Surrogate-model predictions

ML-hybrid DFT (HSE06) run on alpha-Al2O3, Sc–Fe complex (Sc_Al–Fe_Al) (remark: shallow levels aren't counted) finished: transition level above valence band (+1/0) = 1.21 eV
surrogate hybrid DFT (HSE06) run on InGaZnO4 (P2/m), B on Ga's site next to Re on In's site, an ordered alloy finished: binding energy (positive if they attract) (B_Ga(0) + Re_In(+3) → B_Ga–Re_In(+3)) = 0.25 eV